{"compound": "Ag₄MgLu", "space_group": "F4̄3m", "method": "ML-r²SCAN", "B0 [GPa]": 89}